Machine-learning estimates, not calculations

Within ML-predicted r2SCAN+rVV10, PtSn2(110) (Fm-3m) with a ThRh3(110) (Pm-3m) overlayer is found to have a W_sep of 3.36 J m-2. Within ML-predicted r2SCAN+rVV10, BaNbO3(100) (Pm-3m) with an Y2C3(100) (I-43d) overlayer is found to have a W_sep of 2.09 J m-2.